{"compound": "a-Al0.5W0.5O0.77N0.98", "method": "ML-r²SCAN", "remark": "a learned potential made the glass", "static relative permittivity": 14}
{"compound": "a-SiO2-SnO2-ZnO (molar ratio 49:42:9)", "method": "ML-r²SCAN", "remark": "a learned potential made the glass", "static relative permittivity": 8}
{"compound": "amorphous Al54Ge29Si17 oxide", "method": "ML-r²SCAN", "remark": "a learned potential made the glass", "static relative permittivity": 7.4}
{"compound": "a-MgO-B2O3-P2O5-ZrO2 (molar ratio 59.7:24.7:5.2:10.4)", "method": "ML-r²SCAN", "remark": "a learned potential made the glass", "static relative permittivity": 8}
{"compound": "a-Si57C27Co16 (density 2.109 g/cm³)", "method": "ML-r²SCAN", "remark": "a learned potential made the glass", "static relative permittivity": 15}
{"compound": "a-Sc2O3-BaO (34.7 mol% BaO, balance Sc2O3)", "method": "ML-r²SCAN", "remark": "a learned potential made the glass", "static relative permittivity": 18}
{"compound": "amorphous Si66Ca34 oxynitride with 65% N", "method": "ML-r²SCAN", "remark": "a learned potential made the glass", "static relative permittivity": 11}
{"compound": "amorphous Nb68Ir32 oxynitride with 17% N", "method": "ML-r²SCAN", "remark": "a learned potential made the glass", "static relative permittivity": 25}
{"compound": "amorphous TiO2-doped Al2O3 (7.7 mol% TiO2)", "method": "ML-r²SCAN", "remark": "a learned potential made the glass", "static relative permittivity": 9}
{"compound": "a-Si63C25O12 (density 2.331 g/cm³)", "method": "ML-r²SCAN", "remark": "a learned potential made the glass", "static relative permittivity": 14}
{"compound": "amorphous P30W70 alloy", "method": "ML-r²SCAN", "remark": "a learned potential made the glass", "static relative permittivity": 19}
{"compound": "a-Hf0.63Y0.27Bi0.1O1.46N0.24", "method": "ML-r²SCAN", "remark": "a learned potential made the glass", "static relative permittivity": 21}